These notes report only estimates from a machine-learned model of what the named methods would give, not calculations or measurements. Some random noise has been added.

Within ML-estimated HSE06, the neutral-pair binding energy for an extra Cr atom between lattice sites as a nearest neighbour of one Co atom in place of a host Ge atom in GeO2 (P3121) comes to 5.8 eV.
What does ML-estimated r2SCAN give for the bulk-to-interface transfer energy (dopant energy at the best interface site minus that in the semiconductor) of one Pt atom in an interstitial position at the junction of TiB2 and Ge(001) (remark: an idealized interface)? about -2.7 eV.
This section concerns an extra Fe atom between lattice sites at the interface between amorphous Y2Zr2O7 and Si3Ge(001) (remark: an idealized interface; a learned potential made the glass), whose interfacial segregation energy in ML-estimated r2SCAN is -0.21 eV.
The ML-estimated r2SCAN result for the dopant segregation energy (positive if the dopant prefers the semiconductor interior to every interface site) of the amorphous La0.9Ga0.1O1.5/SiGe(001) interface with an extra Mn atom between lattice sites (remark: an idealized interface; a learned potential made the glass) is about -0.01 eV.
In this work, the pair dissociation energy (energy needed to split the neutral pair into isolated neutral defects) for a pair of adjacent defects in quartz-type GeO2 comprising interstitial Mn and one S atom in place of a host O atom at the ML-estimated HSE06 level is -0.2 eV.
Entry for a single Au interstitial with substitutional Mg on the Y site as its nearest neighbour in Y2O3 (Ia-3): ML-estimated HSE06 binding energy (cost of moving the two defects far apart, all species neutral) = about 2.6 eV.
ML-estimated HSE06 puts the pair binding energy (energy of the isolated neutral defects minus that of the neutral pair) for the nearest-neighbour configuration of a single Te vacancy and interstitial Zn in zinc-blende ZnTe at 2.1 eV.
Using ML-estimated HSE06, we find that the defect-defect binding energy for SiGe, ordered as zinc blende (the real alloy is random) with Zn at a site normally held by Si sitting right next to Al at an interstitial site (remark: all defects neutral) is 2.18 eV.
The entry for Se at a site normally held by O in the first coordination shell of Ti at an interstitial site in anatase TiO2 records the ML-estimated HSE06 pair binding strength (energy by which the neutral pair lies below its separate neutral constituents) as about -0.1 eV.
The predicted trapping energy (energy released when the neutral cluster binds one more neutral interstitial) for the Ti_i defect bound to a vacancy with three Ga on neighbouring lattice sites in silicon, using ML-estimated HSE06, is about 1.84 eV.
